{"formula": "Tl₆Na₄K₅Fr₅Cl₂₀", "sg": "R3", "xc": "ML-r2SCAN+rVV10", "formation enthalpy [eV/atom]": -1.88}